Output of a DFT surrogate (not first-principles results):

rhombohedral Ca₄Tb₂PdO₉ (#167), (112̄0) surface plane / ML-r2SCAN (remark: 4f levels left out) / ionization potential 4.2 eV